Learned estimates of DFT results for materials that may not exist.

[ML-r2SCAN+rVV10 with HSE06 band edges] Ag4SiO4(110) [P42/n]/SrSe(100) [Fm-3m] stack: valence band offset (film relative to the substrate) = -0.40 eV
[ML-hybrid DFT (HSE06)] Ba3CaS4 [P4/mmm], (111) surface, from the bulk band edges: ionization potential = 4.89 eV
[ML-DFT (r2SCAN)] Cs2Mg2RhSb3O12 [P-1], at 300 K: κL (isotopically pure) = 4.4 W/(m·K)
[an ML model of the study of adsorption in HSE06+D4 (starting from r2SCAN's structures)] (001)-oriented monoclinic Hf2Te3 surface [Cc]: H adsorption energy (HSE06+D4) = -1.01 eV
[ML-DFT (r2SCAN)] Dy5Y8Co36B12 [R-3m] (remark: 4f levels left out): predicted energy band gap = 0.00 eV
[ML-DFT (r2SCAN)] tetragonal CdSiO3 [P4212]: conduction-band effective mass = 0.41 mₑ
[ML-hybrid DFT (HSE06)] wadeite-type K2TiSi3O9, Al_Si (remark: further charges may be stable): E(0/1−) - E_VBM = 1.16 eV
[ML-DFT (r2SCAN)] tetragonal Sr3SiO5 [I4/mcm]: high-frequency dielectric constant = 3.25